Values estimated by a neural network for known or invented materials (not first-principles results).

When CaNiTi2O6 (R3) is calculated with ML-r2SCAN (remark: without LO-TO splitting), the highest zone-center phonon is 720 cm-1.
We ran ML-r2SCAN on Y₃Se₂S₂Cl (C2/m) (remark: without LO-TO splitting) and found that its highest zone-center phonon is 315 cm-1.
When Y₂C₃Se (C2/m) is calculated with ML-r2SCAN (remark: without LO-TO splitting), the highest zone-center phonon is 1880 cm-1.
When CaVOPo2 (C2/m) is calculated with ML-r2SCAN (remark: without LO-TO splitting), the highest zone-center phonon is 517 cm-1.
When Mg₄VO₅ (I4/m) is calculated with ML-r²SCAN+U (remark: without LO-TO splitting), the highest zone-center phonon is 580 cm-1.
When GaAl4P5 (Cmc21) is calculated with ML-r2SCAN (remark: without LO-TO splitting), the highest zone-center phonon is 457 cm-1.
We ran ML-r²SCAN+U on SrCrF₆ (R3̄) (remark: without LO-TO splitting) and found that its highest zone-center phonon is 631 cm-1.
When Ba₃Cu₂MoIrO₁₂ (C2/m) is calculated with ML-r2SCAN (remark: without LO-TO splitting), the highest zone-center phonon is 800 cm-1.